Machine-learning estimates, not calculations

When a complex of Se on the N site and substitutional Zr on the B sublattice in hexagonal BN is calculated with ML-estimated HSE06 (remark: shallow levels aren't counted), the location of ε(+2/+1) above the valence band edge is 2.09 eV.

When Sr replacing a La atom beside B substituting for La in hexagonal La2O3 is calculated with ML-estimated HSE06, the Fermi-level-dependent binding energy at mid-gap is 0.21 eV.

When the Zn interstitial next to substitutional Ge on the Zn site in wurtzite ZnO (space group P63mc) is calculated with estimated HSE06, the complex binding energy with E_F at mid-gap is -1.58 eV.

When a nearest-neighbor pair of interstitial potassium and a V_Ca vacancy in cubic CaF2 is calculated with estimated HSE06 (remark: shallow levels aren't counted), the (+2/+1) level measured from the valence band maximum is 0.42 eV.

We ran ML-estimated HSE06 on mobile interstitial Cr in charge state +1 in SnO2 (rutile) and found that its migration barrier is 0.34 eV.

When C on O's site next to Sc on Mg's site in rock-salt MgO is calculated with estimated HSE06 (remark: shallow levels aren't counted), the +1/0 ionization level above the VBM is 2.64 eV.

We ran estimated HSE06 on substitutional Pd on the Si sublattice beside B in place of one Si atom in silicon (remark: shallow levels aren't counted) and found that its thermodynamic charge transition level (0/-1) from the valence band is 0.7 eV.

We ran ML-estimated HSE06 on Sn on C's site next to Ti on C's site in cubic diamond (C) and found that its stabilization energy of the pair in Sn_C(0) + Ti_C(+1) + h⁺ → Sn_C–Ti_C(+2) is 1.85 eV.

When an interstitial F atom immediately neighbouring substitutional Li on the Al site in α-Al2O3 (space group R-3c) is calculated with ML-estimated HSE06 (remark: shallow levels aren't counted), the (+1/0) level measured from the valence band maximum is 0.72 eV.

When the Ti_Ga substitutional defect in the first coordination shell of substitutional Cl on the N site in α-GaN is calculated with estimated HSE06, the energy gain upon Cl_N(0) + Ti_Ga(0) → Cl_N–Ti_Ga(0) is 0.54 eV.

We ran ML-HSE06 on Ca at a site normally held by Zr with Ba at a site normally held by Zr as its nearest neighbour in monoclinic ZrO2 and found that its association energy for Ba_Zr(-2) + Ca_Zr(-2) → Ba_Zr–Ca_Zr(-4) is -0.45 eV.

When the nearest-neighbour configuration of Ca at a site normally held by Cu and N on the O sublattice in Cu2O (space group Pn-3m) is calculated with ML-estimated HSE06, the binding energy at E_F = mid-gap is 0.78 eV.